## Au3 Ir3 La2 Sc1 (Amm2)
ML-DFT (r2SCAN) results
plasma frequency ω_p: 3.25 eV

## Au5 Ga1 Pd6 (Immm)
ML-DFT (r2SCAN) results
plasma frequency ω_p: 5.43 eV